Machine-learning estimates, not calculations

Formula; Method; Remark; Interfacial work of separation [J/m²]
Hf₃Al₃C₅(0001) on a Zr₃Te(110) substrate; estimated r²SCAN+rVV10; -; 4
Fe₂B(211) on a Sn(110) substrate; estimated r²SCAN+rVV10; -; 2.3
CdO(100) on a KBr(100) substrate; estimated r²SCAN+rVV10; -; 0.3
MnAs(101̄0) on a NbGa₃(001) substrate; estimated r²SCAN+rVV10; -; 2.1
Pbam Y4C5(110) on Fm-3m Pd(100); estimated r²SCAN+rVV10; -; 3.4
Pm-3n Mo3Si(100) on P4/mbm Nb3Si2(100); estimated r²SCAN+rVV10; -; 4.7
Mo₃Ga(110) on a CuTe(001) substrate; estimated r²SCAN+rVV10; -; 2
Pm-3m HoHg(100) on Fm-3m NaBr(100); estimated r²SCAN+rVV10; this method failed a lab check: work of separation; 0.5
La(001) on Ti-ended Ti2AlC(0001) (211 MAX structure); estimated r²SCAN+rVV10; this method has passed no lab check, and failed one on pairs that react; 2.5
Bi₂Ru₂O₇(100) on a B(011̄2) substrate; estimated r²SCAN+rVV10; this method failed a lab check: work of separation; 4.4
SrNbO₃(010) on a NaInSe₂(101̄4) substrate; estimated r²SCAN+rVV10; this method failed a lab check: work of separation; 1.5
Y₂BiO₂(001) on a SrTiO₃(100) substrate; estimated r²SCAN+rVV10; this method failed a lab check: work of separation; 2.9
I4/mcm CuAl2(101) on Cmce CoGe2(111); estimated r²SCAN+rVV10; -; 2.2
ScPd₃(111) on a LiH(100) substrate; estimated r²SCAN+rVV10; this method failed a lab check: work of separation; 1.2
Cr₅B₃(001) on a Mo₃Ge(100) substrate; estimated r²SCAN+rVV10; -; 5.3
Mo(110) on a CsPbCl₃(110) substrate; estimated r²SCAN+rVV10; this method failed a lab check: work of separation; 1.2
AuSn(101̄1) on a HfTe₂(0001) substrate; estimated r²SCAN+rVV10; -; 0.6
LaGa₂(101̄2) on a cubic CdS(110) substrate; estimated r²SCAN+rVV10; this method failed a lab check: work of separation; 1.7
I4/mmm WSi2(001) on P42/mnm SnO2(100); estimated r²SCAN+rVV10; this method failed a lab check: work of separation; 2.7
IrF₃(0001) on a SiO₂(101) (P4₁2₁2) substrate; estimated r²SCAN+rVV10; -; 2.1
Ru₂Si(010) on a Cs₂TeCl₆(110) substrate; estimated r²SCAN+rVV10; this method failed a lab check: work of separation; 0.8
Pnma Ir2Si(100) on P42/nmc HfO2(100); estimated r²SCAN+rVV10; this method failed a lab check: work of separation; 2
Ga₂Te₅(101) on a K₂MgH₄(001) substrate; estimated r²SCAN+rVV10; -; 0.3
Sr(001)–wurtzite-type BeO(112̄0) interface; estimated r²SCAN+rVV10; this method failed a lab check: a work of adhesion's change between two substrates; 0.5
rhombohedral LaAlO₃(112̄0) on a Bi₂Sn₂O₇(110) substrate; estimated r²SCAN+rVV10; -; 1.1
Ta₂B(211) on a NaBr(100) substrate; estimated r²SCAN+rVV10; this method failed a lab check: work of separation; 0.7
AuI(001) on a 6H SiC(101̄0) substrate; estimated r²SCAN+rVV10; -; 0.8
Fm-3m LaMg3(111) on P6/mmm ZrB2(10-11); estimated r²SCAN+rVV10; -; 2.7
P2/c MgWO4(010) on I41/a SrWO4(101); estimated r²SCAN+rVV10; -; 0.7
Zr(101̄0) on a CoGe₂(201) substrate; estimated r²SCAN+rVV10; -; 3.8
β-W(110) on a Ca₂GeO₄(100) substrate; estimated r²SCAN+rVV10; this method failed a lab check: work of separation; 1.7
monoclinic MoO₂(100) on a KLaTe₂(0001) substrate; estimated r²SCAN+rVV10; this method failed a lab check: work of separation; 0.3